Surrogate-model predictions

The Ca$_{Si}$–O$_{i}$ center in low quartz (SiO$_2$) was studied in ML-predicted HSE06 hybrid DFT (remark: shallow levels aren't counted), where its ε(2+/+) − E$_v$ equals 1 eV.
Within ML-estimated HSE06 hybrid DFT, a vacancy of C next to interstitial F in 4H-SiC [P63mc] is found to have an E$_b$ for V$_{C}$ (q = +2) + F$_{i}$ (q = +1) -> (V$_{C}$–F$_{i}$) (q = +3) (energy released on pairing) of 1.88 eV.
Within surrogate HSE06 hybrid DFT, the As$_{Ga}$–V$_{Ga}$ center in β-Ga$_2$O$_3$ (remark: shallow levels aren't counted) is found to have an E$_c$ − ε(-/3-) of 0.13 eV.
Within ML-HSE06 hybrid DFT, a vacancy of N next to interstitial Fe in Si2N2O [Cmc21] (remark: shallow levels aren't counted) is found to have an ε(0/-) − E$_v$ of 4.21 eV.
Within estimated r2SCAN meta-GGA, V$_{Ga}$-mediated Cu$_{Ga}$ diffusion in cubic GaSb [F$\bar{4}$3m, #216] (zinc-blende, q = +1) is found to have a migration barrier of 1.38 eV.
The H$_{i}$–Mn$_{i}$ center in monoclinic HfO$_2$ was studied in ML-HSE06 hybrid DFT, where its E$_b$ for H$_{i}$ (q = +1) + Mn$_{i}$ (q = +4) -> (H$_{i}$–Mn$_{i}$) (q = +5) (energy released on pairing) equals -0.69 eV.
Within ML-estimated HSE06 hybrid DFT, the Cl$_{O}$–Fe$_{In}$ center in bixbyite In$_2$O$_3$ (remark: shallow levels aren't counted) is found to have an E$_c$ − ε(+/0) of 0.77 eV.
Within ML-HSE06 hybrid DFT, the Fe$_{Hf}$–Li$_{i}$ center in monoclinic HfZrO$_4$ [Pc, #7] (atomically ordered alloy) is found to have an E$_b$ for Fermi level at the host's own trapped hole's level (energy released on pairing) of 0.15 eV.
B on Ti's site next to Re on Sr's site in tetragonal SrTiO3 [I4/mcm] was studied in ML-estimated HSE06 hybrid DFT (remark: shallow levels aren't counted), where its ε(0/-) − E$_v$ equals 3.08 eV.
Within ML-predicted HSE06 hybrid DFT, the C$_{N}$–Mn$_{i}$ center in zincblende BN is found to have an E$_b$ for neutral defects (energy released on pairing) of 4.81 eV.
The Al$_{Zn}$–Zn$_{i}$ center in zincite (ZnO) was studied in surrogate HSE06 hybrid DFT, where its E$_b$ for neutral defects (energy released on pairing) equals -0.68 eV.
Within ML-HSE06 hybrid DFT, the In$_{Ti}$–Zr$_{Ti}$ center in rutile (TiO$_2$) (remark: shallow levels aren't counted) is found to have an ε(+/0) − E$_v$ of 0.3 eV.
Within estimated HSE06 hybrid DFT, the Cl$_{O}$–K$_{i}$ center in zircon-type HfSiO$_4$ (remark: shallow levels aren't counted) is found to have an E$_c$ − ε(2+/0) of 1.8 eV.
Si on Ga's site next to interstitial Be in wurtzite GaN [P63mc] was studied in estimated HSE06 hybrid DFT, where its E$_b$ for neutral defects (energy released on pairing) equals -0.2 eV.
Ta interstitial migration in tetragonal SnO$_2$ [P4$_2$/mnm, #136] (rutile, q = +1) was studied in surrogate HSE06 hybrid DFT, where its migration barrier equals 1.51 eV.
Within ML-HSE06 hybrid DFT, Zr on Ga's site next to interstitial Cr in InGaZnO4 [P2/m] (an ordered alloy) (remark: shallow levels aren't counted) is found to have an ε(4+/3+) − E$_v$ of 0.84 eV.
The O$_{N}$–Sn$_{Al}$ center in wurtzite AlN was studied in ML-HSE06 hybrid DFT (remark: shallow levels aren't counted), where its ε(2+/0) − E$_v$ equals 3.08 eV.
The Sr$_{Sn}$–V$_{O}$ center in alpha-SnO [P4/nmm, #129] was studied in ML-HSE06 hybrid DFT, where its E$_b$ for Sr$_{Sn}$ (q = 0) + V$_{O}$ (q = +2) -> (Sr$_{Sn}$–V$_{O}$) (q = +2) (energy released on pairing) equals 0.14 eV.
Within ML-estimated r2SCAN meta-GGA, Ni interstitial migration in cubic GaAs [F$\bar{4}$3m, #216] (zinc-blende, q = +2) is found to have a migration barrier of 0.69 eV.
Within estimated HSE06 hybrid DFT, Cl on C's site next to interstitial Cl in C [Fd-3m] is found to have an E$_b$ for Cl$_{C}$ (q = +1) + Cl$_{i}$ (q = 0) -> (Cl$_{C}$–Cl$_{i}$) (q = +1) (energy released on pairing) of 2.73 eV.
The Ga$_{Ge}$–Mn$_{i}$ center in alpha-Ge was studied in surrogate HSE06 hybrid DFT (remark: shallow levels aren't counted), where its ε(+/0) − E$_v$ equals 0.55 eV.
Co migration by the interstitial mechanism in Cu2O [Pn-3m] (cuprite, charge +2) was studied in ML-HSE06 hybrid DFT, where its migration barrier equals 0.62 eV.
The complex formed by a P substitutional on S and a K substitutional on Zn in sphalerite (SZn) was studied in ML-estimated HSE06 hybrid DFT, where its E$_b$ for K$_{Zn}$ (q = +1) + P$_{S}$ (q = +1) -> (K$_{Zn}$–P$_{S}$) (q = +2) (energy released on pairing) equals 1.44 eV.
Within ML-predicted r2SCAN meta-GGA, V$_{Zn}$-mediated Fe$_{Zn}$ diffusion in cubic ZnTe [F$\bar{4}$3m, #216] (zinc-blende, q = -3) is found to have a migration barrier of 1.24 eV.